Estimated by a model fitted to DFT

At the estimated r2SCAN+rVV10 level, P63/mmc LiNbO2(0001) on P63/mmc InGaO3(0001) shows a work of separation of 1.24 J/m².